SiO2/HfO2 (amorphous, oxide dipole layer with Ho/W = 50/50) by ML-DFT-r2SCAN (remark: a learned potential made the glass; this method failed a lab check; the HfO2 is largely crystalline) -> ΔV_T -0.187 V
SiO2/HfO2 (amorphous, oxide dipole layer with Li/Ti = 75/25) by ML-DFT-r2SCAN (remark: a learned potential made the glass; this method failed a lab check; the HfO2 is largely crystalline) -> ΔV_T -0.780 V
SiO2/HfO2 (amorphous, oxide dipole layer with Ag/C = 75/25) by ML-DFT-r2SCAN (remark: a learned potential made the glass; this method failed a lab check; the HfO2 is largely crystalline) -> ΔV_T -0.923 V
SiO2/HfO2 (amorphous, oxide dipole layer with Sc/Li = 50/50) by ML-DFT-r2SCAN (remark: a learned potential made the glass; this method failed a lab check; the HfO2 is largely crystalline) -> ΔV_T -0.585 V